Estimates from a network trained on simulations for real and hypothetical materials.

We ran ML-r2SCAN on the RhGa4 (110) surface in I4/m, No. 87 and found that its work function is 4.17 eV.
We ran ML-r2SCAN on the (010) surface of ScNi5As in Imm2 and found that its work function is 4.47 eV.
When the TiNbPdCu (110) surface in P4mm, No. 99 is calculated with ML-r2SCAN, the work function is 4.41 eV.
We ran ML-r2SCAN+rVV10 on the Cs2CuH2 (103) surface in I4/mmm, No. 139 and found that its work function is 1.87 eV.
When the Hf3AsS3 (10-13) surface in P63/m, No. 176 is calculated with ML-r2SCAN+rVV10, the work function is 4.23 eV.
When the Ba3LaGa8B4Pd2Pt6 (107) surface in I4/mmm, No. 139 is calculated with ML-r2SCAN, the work function is 3.56 eV.
We ran ML-r2SCAN on the TiSi (210) surface in Pnma, No. 62 and found that its work function is 4.40 eV.
When the γ2-Cr5Al8 (10-17) surface is calculated with ML-r2SCAN, the work function is 4.27 eV.
We ran ML-r2SCAN on the Sc2HfN3 (10-12) surface in P-3m1, No. 164 and found that its work function is 1.98 eV.
When the Mn2CoSn3 (111) surface in Cmmm, No. 65 is calculated with ML-r2SCAN, the work function is 4.30 eV.
When the HoCa (111) surface in Pm-3m, No. 221 is calculated with ML-r2SCAN, the work function is 2.91 eV.
When the Ba2RhIn (001) surface in Cm, No. 8 is calculated with ML-r2SCAN, the work function is 2.33 eV.